Rough figures, taken from calculations and perturbed at random

Formula; Case; Method; Remark; Transition level below conduction band (-1/-2) [eV]
theta-alumina; vacancy–Si defect pair (V_Al–Si_Al); approximate HSE06; the host may rearrange around Si_Al–v_Al(-1); 4.47